Estimates, from a fitted model

For each compound: ML-estimated enthalpy of formation from the elements [eV per atom]; ML-estimated Debye temperature θ_D [kelvin]; ML-estimated thermal expansion coefficient [10⁻⁶/K]
MoRh: -0.19, 453, 7.5
RbAlGe2O6: -2.4, 452, 8.1
intermetallic Zn3Bi2: -0.02, 158, 16.5
CeO (cerium oxide): -3.2, 386, 11.7
Ba6O21V6Zn2: -2.9, 340, 11.9
Fe(BiS2)2: -0.42, 209, 13.0
Yb2Fe3F (ytterbium iron fluoride): -0.9, 271, 16.7
YbV2Si2 (ytterbium vanadium silicide): -0.60, 373, 10.4
Si2Se: -0.30, 315, 9.3
ZnCo3Si (zinc cobalt silicide): -0.29, 464, 12.0
Ba2V2TeO10: -2.5, 323, 10.1
AgCl0.5F0.5: -0.8, 156, 27.1
intermetallic Tb2Fe2Zn: -0.19, 256, 13.1
intermetallic ZrFe: -0.19, 391, 7.7
Rb2LuAgCl6 (rubidium lutetium silver chloride): -2.1, 171, 25.0
In3Sb5O12: -1.6, 284, 10.4